At the ML-r²SCAN+rVV10 level, Zn$_5$Bi (P6$_3$/mmc) shows a formation energy of 0.14 eV per atom.

According to ML-r²SCAN+rVV10, Mg$_3$Hg$_3$Sb$_3$IF$_2$ (R-3m) has a formation energy of -1.07 eV per atom.

According to ML-r2SCAN, Cs$_2$Sr$_2$PuY$_6$ (P-1) has a formation energy of 0.12 eV per atom.

At the ML-r²SCAN+rVV10 level, HfAg$_2$Te$_2$ (I4/mmm) shows a formation energy of -0.28 eV per atom.

At the ML-r2SCAN level, YNiH$_3$ (Cmcm) shows a formation energy of -0.59 eV per atom.

At the ML-r2SCAN level, Ba$_2$Hf$_2$Al (C2/m) shows a formation energy of 0.04 eV per atom.

According to ML-HSE06, CsNb$_3$O$_8$ (C2/m) has a formation energy of -2.70 eV per atom.

At the ML-r2SCAN level, CaTi$_7$N$_8$ (Fm-3m) shows a formation energy of -1.82 eV per atom.